Estimated by a model fitted to DFT

ML-r²SCAN+rVV10 run on Cd (10-10)/Cs2HgO2 (110) (remark: this method failed a lab check: work of separation) finished: work of separation W_sep = 0.54 J/m²